Approximate values from a learned model (not simulated directly)

| formula | space group | system | functional | mean lattice thermal conductivity with one isotope of each element at 300 K by the Boltzmann equation in r2SCAN [W/(m K)] |
|---|---|---|---|---|
| LiScC | P63/mmc | temperature: 300 | ML-DFT-r2SCAN | 20.8 |